Surrogate-model predictions

## KYS₂(101̄1) [R3̄m] with a RbTmS₂(101̄1) [R3̄m] overlayer
surrogate r2SCAN+rVV10 results
interface separation energy: 1.2 J/m²

## Zr(0001) [P6₃/mmc] with a Ni(111) [Fm3̄m] overlayer
surrogate r2SCAN+rVV10 results
interface separation energy: 4.8 J/m²

## anti-CdI2-structured Nb₂C(0001)–AgMg(110) interface
surrogate r2SCAN+rVV10 results
remark: this method has passed no lab check, and failed one on pairs that react
work of interfacial separation per unit area: 3.2 J/m²

## Fdd2 Y3Ge5(001) on Fm-3m Co2MnSn(100)
surrogate r2SCAN+rVV10 results
interface separation energy: 3.9 J/m²

## SiO₂(001) [I4̄2d] with a ZnAl₂S₄(100) [Fd3̄m] overlayer
surrogate r2SCAN+rVV10 results
interface separation energy: 2.3 J/m²

## P63/mmc Co(10-10) on P-6m2 GaSe(0001)
surrogate r2SCAN+rVV10 results
remark: this method failed a lab check: work of separation
interface separation energy: 0.6 J/m²

## MoO₂(101) [P4₂/mnm] with a ScRh₃(111) [Pm3̄m] overlayer
surrogate r2SCAN+rVV10 results
interface separation energy: 3.1 J/m²

## AgScO₂(0001) [R3̄m] with a CuBr(110) [F4̄3m] overlayer
surrogate r2SCAN+rVV10 results
interface separation energy: 0.8 J/m²

## RbHoS₂(0001) [R3̄m] with a BaTiO₃(100) [P4mm] overlayer
surrogate r2SCAN+rVV10 results
interface separation energy: 0.4 J/m²

## Nb₃Se₄(112̄0) [P6₃/m] with a MoGe₂(100) [Pnma] overlayer
surrogate r2SCAN+rVV10 results
interface separation energy: 1.5 J/m²

## SnTe(110) [Fm3̄m] with a SiC(110) [F4̄3m] overlayer
surrogate r2SCAN+rVV10 results
interface separation energy: 1.7 J/m²

## Nb₂Se₉(010) [P1̄] with a Ba₂ZnN₂(001) [I4/mmm] overlayer
surrogate r2SCAN+rVV10 results
interface separation energy: 0.8 J/m²

## ZrMo₂O₈(201̄) [C2/c] with a HfTe₅(010) [Cmcm] overlayer
surrogate r2SCAN+rVV10 results
remark: this method failed a lab check: work of separation
interface separation energy: 0.3 J/m²

## P3221 SiO2(10-10) on Fdd2 PtF4(010)
surrogate r2SCAN+rVV10 results
interface separation energy: 2.5 J/m²

## RbSmS₂(101̄4) [R3̄m] with a PtGe₂(110) [Pnnm] overlayer
surrogate r2SCAN+rVV10 results
remark: this method failed a lab check: work of separation
interface separation energy: 0.7 J/m²

## Im-3m V(100) on Fd-3m ZnRh2O4(100)
surrogate r2SCAN+rVV10 results
remark: this method failed a lab check: work of separation
interface separation energy: 4.5 J/m²

## LaCu₂(0001) [P6/mmm] with a NiGe(001) [Pnma] overlayer
surrogate r2SCAN+rVV10 results
interface separation energy: 2.8 J/m²

## Co₂MnGe(100) [Fm3̄m] with a ZrSi₂(001) [Cmcm] overlayer
surrogate r2SCAN+rVV10 results
interface separation energy: 4.2 J/m²

## P41212 Ti5Si4(101) on P43212 Y2Ge2O7(001)
surrogate r2SCAN+rVV10 results
remark: this method failed a lab check: work of separation
interface separation energy: 1.5 J/m²

## TiAl-ended antiperovskite-structured Ti₃AlN(001)–Pt(001) interface
surrogate r2SCAN+rVV10 results
remark: this method has passed no lab check, and failed one on pairs that react
work of interfacial separation per unit area: 5.3 J/m²

## P4/mmm FePt(100) on Fm-3m Cu(111)
surrogate r2SCAN+rVV10 results
interface separation energy: 3.4 J/m²

## P4/nmm LaOF(001) on I-4 ZnAl2Te4(100)
surrogate r2SCAN+rVV10 results
interface separation energy: 0.7 J/m²

## Mo₂GaC(0001) [P6₃/mmc] with a MnPt(110) [P4/mmm] overlayer
surrogate r2SCAN+rVV10 results
interface separation energy: 4.6 J/m²

## Fm-3m PaAs(100) on Pm-3m Pd3Sn(111)
surrogate r2SCAN+rVV10 results
interface separation energy: 2.4 J/m²